# Estimates from a network trained on simulations for possibly hypothetical materials (not first-principles results)

* amorphous P0.44Se0.37S0.19: ML-DFT (r2SCAN) (remark: a learned potential made the glass) static k value 8.8
* amorphous Al0.47Hf0.29Sr0.16Zr0.08O1.6: ML-DFT (r2SCAN) (remark: a learned potential made the glass) static k value 13.1
* amorphous Zn0.57Lu0.43O1.21: ML-DFT (r2SCAN) (remark: a learned potential made the glass) static k value 14.2
* amorphous hafnium germanium aluminum oxynitride (Hf0.67Ge0.27Al0.06O0.884N0.724): ML-DFT (r2SCAN) (remark: a learned potential made the glass) static k value 19.5
* amorphous Pb0.5Ga0.23In0.19Sn0.08O1.29: ML-DFT (r2SCAN) (remark: a learned potential made the glass) static k value 17.5
* amorphous Ge0.51S0.34Si0.15: ML-DFT (r2SCAN) (remark: a learned potential made the glass) static k value 15.3
* amorphous Zr0.38Hf0.34La0.28O1.86: ML-DFT (r2SCAN) (remark: a learned potential made the glass) static k value 22.7
* amorphous Si61Al15N12Y12 oxynitride with 38% N: ML-DFT (r2SCAN) (remark: a learned potential made the glass) static k value 9.0
* amorphous Bi41Te29Al15Ti15 oxide: ML-DFT (r2SCAN) (remark: a learned potential made the glass) static k value 22.1
* amorphous hafnium lanthanum oxynitride (Hf0.91La0.09O0.801N0.769): ML-DFT (r2SCAN) (remark: a learned potential made the glass) static k value 25.0
* amorphous hafnium scandium oxynitride (Hf0.62Sc0.38O1.408N0.268): ML-DFT (r2SCAN) (remark: a learned potential made the glass) static k value 21.6
* amorphous Ti58Nb24Te18 oxide: ML-DFT (r2SCAN) (remark: a learned potential made the glass) static k value 27.3